compound  symmetry  system  theory  result
ZrPd7Al2  I4/mmm  (105) surface  ML-r2SCAN  specific surface energy 1.7 J/m^2
LaPd2Zn  R-3m  -  ML-r2SCAN  ΔHf -0.8 eV per atom